ML estimates.

ML-r2SCAN+U+rVV10 predicts that orthorhombic CrO$_{3}$ (chromic anhydride) (No. 40) has a bulk modulus B$_{0}$ of 20.5 GPa.
ML-r²SCAN predicts that rhombohedral La$_{2}$Th$_{2}$O$_{7}$ (No. 166) has a bulk modulus B$_{0}$ of 153 GPa.
ML-r2SCAN+rVV10 predicts that cubic CoPtBi (No. 216) has a bulk modulus B$_{0}$ of 126 GPa.
ML-r²SCAN predicts that orthorhombic K$_{2}$LiTaO$_{4}$ (No. 63) has a bulk modulus B$_{0}$ of 41.9 GPa.